According to ML-r²SCAN, Ca3Pd8Au (R3m, no. 160) has a colour CIELAB (L*) of 80.0.

At the ML-r²SCAN level, YbPt2Si2 (I4/mmm, no. 139) shows a colour CIELAB (L*) of 79.4.

At the ML-r²SCAN level, HfMnC2 (R3m, no. 160) shows a colour CIELAB (L*) of 74.6.

At the ML-r²SCAN level, Tb3Pd7P4 (C2/m, no. 12) shows a colour CIELAB (L*) of 72.0.

At the ML-r²SCAN level, YAu5Ga7 (Imm2, no. 44) shows a colour CIELAB (L*) of 85.9.

According to ML-r²SCAN, LaPd4Ge12 (Im-3, no. 204) has a colour CIELAB (L*) of 80.8.

At the ML-r²SCAN level, SrMg5Ir2 (Immm, no. 71) shows a colour CIELAB (L*) of 80.8.

According to ML-r²SCAN, Ni6Cl2C (P4/mmm, no. 123) has a colour CIELAB (L*) of 75.9.